These calculated values have been blurred a little, so none is exact

Ta-vacancy-assisted migration of Ta-site In in cubic tantalum (Im$\bar{3}$m) (bcc) was studied in approximate r2SCAN meta-GGA, where its barrier to long-range migration in three dimensions equals 1.32 eV.
An Y$_{\mathrm{Hf}}$-Y$_{\mathrm{Hf}}$ pair in hafnon (hafnium silicate) was studied in approximate HSE06 hybrid DFT, where its E$_{b}$ (positive means attraction) for n-type limit, E$_{F}$ = E$_{c}$ equals -0.33 eV.